Compound & Method & Remark & Energy of formation ΔE$_{f}$ [eV/atom] \\
\hline
non-crystalline Se-Sb-In (14 at.% Sb and 8 at.% In, balance Se) & ML-r²SCAN+rVV10 & a learned potential made the glass & -0.12 \\
non-crystalline Se-As (31 at.% As, balance Se) & ML-r²SCAN+rVV10 & a learned potential made the glass & 0.00 \\
non-crystalline silicon hafnium tantalum oxide (Si$_{0.52}$Hf$_{0.38}$Ta$_{0.1}$O$_{2.05}$) & ML-r²SCAN+rVV10 & a learned potential made the glass & -3.21 \\
amorphous Ge9Se85S6 & ML-r²SCAN+rVV10 & a learned potential made the glass & 0.02 \\
amorphous Co48Sr21Ni22B9 & ML-r2SCAN & a learned potential made the glass & 0.08 \\
non-crystalline B$_{28.3}$Mg$_{14.4}$Si$_{2.2}$O$_{42.4}$N$_{12.7}$ & ML-r²SCAN+rVV10 & a learned potential made the glass & -2.27 \\
non-crystalline Ga$_{0.67}$Hf$_{0.33}$O$_{1.317}$N$_{0.232}$ & ML-r²SCAN+rVV10 & a learned potential made the glass & -2.37 \\
non-crystalline Zr$_{28.7}$Al$_{5}$Ba$_{4.6}$O$_{46.3}$N$_{15.4}$ & ML-r²SCAN+rVV10 & a learned potential made the glass & -3.04 \\
non-crystalline Si$_{33.5}$Ge$_{4.1}$O$_{36.8}$N$_{25.6}$ & ML-r²SCAN+rVV10 & a learned potential made the glass & -1.96 \\
amorphous Sc71P19Co4Si6 & ML-r2SCAN & a learned potential made the glass & -0.66 \\
non-crystalline Te-Bi-O (cation ratio Te:Bi = 88:12) & ML-r²SCAN+rVV10 & a learned potential made the glass & -1.12 \\
non-crystalline Zn$_{28.3}$Bi$_{23.2}$O$_{19.4}$N$_{29.1}$ & ML-r²SCAN+rVV10 & a learned potential made the glass & -0.59 \\
non-crystalline Se-P-S (35 at.% P and 4 at.% S, balance Se) & ML-r²SCAN+rVV10 & a learned potential made the glass & 0.01 \\
non-crystalline Ge-S-Se (30 at.% S and 5 at.% Se, balance Ge) & ML-r²SCAN+rVV10 & a learned potential made the glass & -0.03 \\
amorphous Y39Ta27Ti22Sc12 oxide & ML-r²SCAN+rVV10 & a learned potential made the glass & -3.54 \\
non-crystalline Si$_{28.9}$Zr$_{5.9}$Al$_{4.7}$O$_{27.8}$N$_{32.6}$ & ML-r²SCAN+rVV10 & a learned potential made the glass & -1.99 \\
non-crystalline niobium germanium titanium oxide (Nb$_{0.66}$Ge$_{0.23}$Ti$_{0.11}$O$_{2.33}$) & ML-r²SCAN+rVV10 & a learned potential made the glass & -2.65 \\
amorphous In60Ga18Nb17La5 oxide & ML-r²SCAN+rVV10 & a learned potential made the glass & -2.16 \\
amorphous B82S18 oxide & ML-r²SCAN+rVV10 & a learned potential made the glass & -2.38 \\
non-crystalline tin zirconium indium oxide (Sn$_{0.67}$Zr$_{0.25}$In$_{0.08}$O$_{1.96}$) & ML-r²SCAN+rVV10 & a learned potential made the glass & -2.22 \\
amorphous La37Hf32Pb31 oxide & ML-r²SCAN+rVV10 & a learned potential made the glass & -3.10 \\
non-crystalline Hf-Mg-Nb-O (cation ratio Hf:Mg:Nb = 79:14:7) & ML-r²SCAN+rVV10 & a learned potential made the glass & -3.59 \\
non-crystalline Si$_{33.6}$B$_{2.5}$O$_{49.8}$N$_{14.1}$ & ML-r²SCAN+rVV10 & a learned potential made the glass & -2.43 \\
non-crystalline Zr-C-Si-O (30 at.% C, 8 at.% Si and 4 at.% O, balance Zr, density 1.690 g/cm³) & ML-r²SCAN+rVV10 & a learned potential made the glass & -0.58 \\